Estimates for ideal, clean interfaces

Compound; Method; Remark; Work of separation W_sep [J m-2]
tetragonal Sn(110)/orthorhombic Sr2Sn(001) junction; ML-r²SCAN+rVV10; this method failed a lab check: work of separation; 1.4
D019 Ti3Al(10-10)/monoclinic SrGa4O7(100) junction; ML-r²SCAN+rVV10; this method failed a lab check: work of separation; 3.66